| formula | space group | method | formation energy from the elements [eV/atom] |
|---|---|---|---|
| Cu$_7$InSe$_6$ | R3 | ML-r2SCAN meta-GGA | -0.22 |